Estimates from a network trained on simulations for possibly hypothetical materials.

Task: estimate the ML-r²SCAN+rVV10 with HSE06 band edges result for a film of MoN(101̄0) on BaCO₃(100) (remark: this method failed a lab check).
Answer: n-type SBH 2.38 eV

Task: estimate the ML-r²SCAN+rVV10 with HSE06 band edges result for P63/mmc Zr(10-11) on Amm2 La4O4Se3(010) (remark: this method failed a lab check).
Answer: n-type SBH 0.24 eV

Q: What does ML-r²SCAN+rVV10 with HSE06 band edges give for a film of Ta₂Si(101) on Sc₂O₃(110) (remark: this method failed a lab check)?
A: The n-type SBH is 1.48 eV.

Task: estimate the ML-r²SCAN+rVV10 with HSE06 band edges result for a film of HfSiS(001) on PdS₂(001) (remark: this method failed a lab check).
Answer: n-type SBH 0.32 eV

Task: estimate the ML-r²SCAN+rVV10 with HSE06 band edges result for R-3m Bi4Se3(0001) on Fm-3m Na2Te(110) (remark: this method failed a lab check).
Answer: n-type SBH 1.60 eV

Q: What does ML-r²SCAN+rVV10 with HSE06 band edges give for a film of MgB₂(0001) on Nd₂S₃(101) (remark: this method failed a lab check; 4f levels left out)?
A: The n-type SBH is 0.02 eV.

Q: What does ML-r²SCAN+rVV10 with HSE06 band edges give for a film of ZrSi₂(010) on CaZrO₃(010) (remark: this method failed a lab check)?
A: The n-type SBH is 1.37 eV.

Q: What does ML-r²SCAN+rVV10 with HSE06 band edges give for a film of monoclinic MoO₂(100) on HgGa₂O₄(111) [Fd3̄m] (remark: this method failed a lab check)?
A: The n-type SBH is -0.28 eV.